Q: What does ML-r²SCAN+rVV10 give for amorphous yttrium germanium silicon oxide (Y<sub>0.53</sub>Ge<sub>0.31</sub>Si<sub>0.16</sub>O<sub>1.735</sub>) (remark: a learned potential made the glass)?
A: The ⟨CN_cation⟩ is 5.52.